Estimates from a network trained on simulations for possibly hypothetical materials.

Mg3Ni20As6 (Fm-3m) by ML-r2SCAN => plasma frequency ωp 2.6 eV
amorphous Pr0.6Ca0.4O1.3 on 4H-SiC by ML-r²SCAN with hybrid band edges (remark: a learned potential made the glass; this method failed a lab check; 4f levels left out) => CBM of Pr0.6Ca0.4O1.3 relative to 4H-SiC -0.4 eV
SiO2 (P3_221), Al on the Si site (AlSi) by ML-HSE06 (remark: further charges may be stable) => acceptor level (0/−) above Ev 1.3 eV
rhombohedral As (0001)/tetragonal ZnP2 (001) interface by ML-r²SCAN+rVV10 with HSE06 band edges (remark: this method failed a lab check) => Schottky barrier height for electrons 1.1 eV
Hf3Ru4P4 (Immm), (001) surface by ML-RPBE => DFT-RPBE adsorption energy E_ads of H -0.6 eV
ZnO (0001)–NbPt2 interface by ML-r2SCAN => specific interface energy γi 0.6 J m-2
InP (110)–Mo interface by ML-r2SCAN => specific interface energy γi 1.0 J m-2
intermetallic Sc5Sn4 (Cmce) by ML-r2SCAN => room-temperature resistivity 47 micro-ohm cm
C32H34N4O2 (P-1) by ML-r²SCAN+rVV10 => estimated electronic band gap 2.4 eV
intermetallic Ti4Rh2ZnGa (C2) by ML-r2SCAN => compression modulus 157 GPa
CdZnTe2 (110)–Ti3Ir interface by ML-r²SCAN with HSE06 band edges (remark: this method failed a lab check) => Schottky barrier height for electrons 0.4 eV
Cd3GeBr8 (R-3m) by ML-r²SCAN+rVV10 => hole eff. mass 2.0 m_e
a-Ge8Sb5Te87 by ML-r²SCAN+D3 (remark: a learned potential made the glass) => estimated bandgap without tail states 0.9 eV
Sc (0001)–B-ended CuAl2-structured Ta2B (001) interface by ML-r²SCAN+rVV10 (remark: this method failed a lab check) => interfacial work of separation 4.0 J m-2
lithium indium iron oxide Li9In2FeO9 (P-3m1) by ML-r²SCAN+D4 => formation energy per atom -2.0 eV atom⁻¹
molybdenum containing dissolved ruthenium at 500 kelvin by ML-r2SCAN => grain boundary segregation free energy -1.0 eV
silver cadmium tin oxide Ag2CdSnO4 (C2/m) by ML-TASK => estimated electronic band gap 1.2 eV
interface of K0.5Ag0.5Ta0.5Nb0.5O3 with BaTi0.75Ge0.25O3 (substrate: Ca0.5Pb0.5SnO3(001)) by an ML model of a dielectric-dependent hybrid with spin–orbit coupling (remark: this method failed a lab check) => VBM of K0.5Ag0.5Ta0.5Nb0.5O3 relative to BaTi0.75Ge0.25O3 0.1 eV
NaCr3O9 (C2221) by ML-HSE06 => estimated electronic band gap 1.4 eV
Ta2Mn3Sn6Pt4O18 (P2/m) by ML-r2SCAN => orientation-averaged linear expansion coefficient α(300 K) 6 ×10⁻⁶ K⁻¹
Cs7NaZn4O8 (Pbam) by ML-r²SCAN+U+rVV10 => rigidity modulus 13 GPa
intermetallic Nb14FePt (P4/mmm) by ML-PBEsol => room-temperature resistivity 21 micro-ohm cm
c-BN (001)–LaSn3 interface by ML-r2SCAN => specific interface energy γi 3.3 J m-2
a-(B2O3)0.542(CaO)0.333(Al2O3)0.125 by ML-r²SCAN+rVV10 (remark: a learned potential made the glass) => Young's modulus (Y) 58 GPa